A fitted model's guesses for known or invented materials

| Compound | Space group | Theory | Predicted VBM–CBM gap [eV] |
|---|---|---|---|
| Ga₂La₂O | P4/mbm | ML-r²SCAN+rVV10 | 0.00 |
| MgZrAs2Se6 | P-3m1 | ML-r²SCAN+rVV10 | 0.66 |
| Bi₁₁In₆O₁₀Th₄ | Amm2 | ML-DFT (r2SCAN) | 0.00 |
| As₅Cl₂Li₁₂P₅ | P1̄ | ML-r²SCAN+rVV10 | 1.12 |